Properties predicted by machine learning for possibly hypothetical materials (not calculations)

* SrY₅FeTe₈Se [I-4, tetragonal]: ML-r2SCAN Im ε_inter at ħω = 1.5 eV 2.85
* Nd₃Y₆Cr₃B₂O₂₁ [P3m1, trigonal]: ML-r2SCAN gap to the next-higher conduction band 0.11 eV
* Ti₂InZn [P4mm, tetragonal]: ML-r2SCAN reflectivity (450 nm) 49.9 %
* TiAl₃ (112) (I4/mmm)/Ti₄O₅ (001) (I4/m) junction: ML-r2SCAN+rVV10 Φ(TiAl₃) − Φ(Ti₄O₅) 2.18 eV